La2ZnCu2Sb5 in Cmcm by ML-r2SCAN meta-GGA => bulk modulus B 69 GPa
Ti9Y4C6 in P-3m1 by ML-r2SCAN meta-GGA => bulk modulus B 108 GPa
Co5Ga4Ge in P4/mmm by ML-r2SCAN meta-GGA => bulk modulus B 183 GPa
Zr3Pd2Sn3 in P-62m by ML-r2SCAN meta-GGA => bulk modulus B 123 GPa
Ag17O12 in I4_1 by ML-r²SCAN+rVV10 => bulk modulus B 101 GPa
Ca2Co7AuP3 in R-3m by ML-r2SCAN meta-GGA => bulk modulus B 121 GPa
Zr2Ni21P6 in Fm-3m by ML-r2SCAN meta-GGA => bulk modulus B 217 GPa
Zn3Al2As2Se2S in Imm2 by ML-r2SCAN meta-GGA => bulk modulus B 69 GPa
In9Ge4Te11 in Pm by ML-r2SCAN meta-GGA => bulk modulus B 24.4 GPa
ZrPd6Bi in P4/mmm by ML-r²SCAN+rVV10 => bulk modulus B 169 GPa
Sr2La5Y5In12 in Amm2 by ML-r2SCAN meta-GGA => bulk modulus B 50.5 GPa
Sc11Nb3O24 in P1 by ML-r2SCAN meta-GGA => bulk modulus B 183 GPa
Sr3Al4Ga4 in Immm by ML-r2SCAN meta-GGA => bulk modulus B 52 GPa
AuIr2Te4 in Fd-3m by ML-r²SCAN+rVV10 => bulk modulus B 98 GPa
ordered TiAlTlSi0.5Ge0.5O6 in P2_1/c by ML-r²SCAN+U => bulk modulus B 53 GPa
Na3Sn2 in R-3m by ML-r2SCAN meta-GGA => bulk modulus B 20.9 GPa